Neural-network predictions

[ML-r²SCAN+rVV10] Rb2Si2SnTe6 (I4/mmm, tetragonal): me* (∥ ab) = 0.35 m_0
[ML-r²SCAN+rVV10 and r²SCAN] Cu2ZnGeTe4 (I-42m): (k_t²)_max = 0.00 %
[ML-r²SCAN+U] Co2Sb4O11 (Cc, monoclinic): estimated Eg^dir = 1.46 eV
[ML-r2SCAN] La2CuAu3Ge4 (P-4m2): T_vis of a 10 nm film = 22.6 %
[ML-r²SCAN+rVV10 shifted to the HSE06 gap] BaK3Ge2Cl9 (P-3m1, trigonal): threshold energy for direct absorption of 10 per micrometer = 3.59 eV
[ML-r²SCAN+rVV10] Cu2SiHgSeS11 (Pca21, orthorhombic): estimated Eg^dir = 1.34 eV
[ML-r2SCAN] BaIn2B6As3 (Pmn21): volume per atom = 17.4 Å³/atom
[ML-r2SCAN] Pd2IrSn (P4/mmm): Debye-averaged speed of sound = 2.57 km/s
[ML-r2SCAN] Ba2AuCu3Al4 (P-4m2): imaginary dielectric function ε2 (interband only) at 0.5 eV = 71
[ML-r2SCAN] Li2PbO3 (lithium lead oxide) (C2/m, monoclinic): C13 = 44 GPa
[ML-r2SCAN] WAlSi2 (tungsten aluminum silicide) (P42/mnm, tetragonal): imaginary dielectric function ε2 (interband only) at 1.5 eV = 10.2
[ML-r2SCAN] intermetallic Sr2Pt3 (R-3m, rhombohedral): longitudinal elastic wave velocity (vl) = 3.49 km/s
[ML-r2SCAN] intermetallic Y3Ag2Zn4 (C2/m, monoclinic): universal anisotropy factor AU = 0.42
[ML-r2SCAN] As2AuSi (Fm-3m): imaginary dielectric function ε2 (interband only) at 0.75 eV = 27.8
[ML-r2SCAN] Zn3V2Sb3PO18 (P-1, triclinic): universal anisotropy factor AU = 0.90
[ML-r²SCAN+rVV10 with HSE06 band edges] Pbcn BiVO4(010)/I-42m Zr3GeO8(001) heterojunction: conduction band offset of BiVO4 with respect to Zr3GeO8 = -1.78 eV
[ML-r2SCAN] intermetallic Ag2Rh (I4/mmm, tetragonal): bulk modulus = 133 GPa
[ML-r2SCAN] intermetallic ZrNb3 (Immm, orthorhombic): imaginary part of the relative permittivity at 633 nm = 15.7
[ML-r2SCAN] HfMnF6 (hafnium manganese fluoride) (Fm-3m, cubic): magnetic energy difference ΔE = E_other − EFM (lowest-energy other order) = -3 meV per magnetic atom
[ML-r2SCAN] Ba8Zn7GaAsO15 (P21/c): polaron binding energy Ep (holes) = 217 meV
[ML-r²SCAN+rVV10] CuC2S2O6F6 (P-1, triclinic): vib. free energy (600 K) = -15 meV per atom
[ML-r2SCAN] Mg2SbN3 (Cmc21, orthorhombic): estimated band-gap deformation potential dE_g/d ln V = -4.39 eV
[ML-r2SCAN] Ca2MgCu4Ga3 (P-4m2): percentage of solar radiation absorbed by an opaque slab = 24.3 %
[ML-r2SCAN] Cu12ZnBe7Th2Y2 (Cm, monoclinic): magnetic moment per atom = 0.000 μ_B/atom
[ML-r2SCAN] intermetallic TaSmW4Mo2 (P-4m2, tetragonal): C44 = 57.9 GPa
[ML-r2SCAN] Al4Hf8CN3 (P-3m1, trigonal): minimum plasma frequency = 2.39 eV
[ML-r2SCAN] Sc3TeSe2 (Immm): T_vis of a 10 nm film = 75.2 %
[ML-r2SCAN] Ba2Pd6AlB (barium palladium aluminum boride) (R-3m, rhombohedral): optical absorption per unit volume of a small spherical particle in water between 700 and 1350 nm = 6.97 μm²/μm³
[ML-r²SCAN shifted to the HSE06 gap] Mg3CrN4 (magnesium chromium nitride) (Pmn21, orthorhombic): coefficient of direct absorption for 589 nm light = 0.0 per μm
[ML-r2SCAN] intermetallic Zr4Rh2Pt (R-3m, rhombohedral): unscreened intraband plasma energy = 3.99 eV
[ML-r²SCAN+rVV10 shifted to the HSE06 gap] C24H26N4S2 (P-1, triclinic): coefficient of direct absorption for 589 nm light = 0.0 per μm
[ML-r2SCAN] La3RuSi3 (lanthanum ruthenium silicide) (C2/m, monoclinic): largest principal plasma frequency = 2.19 eV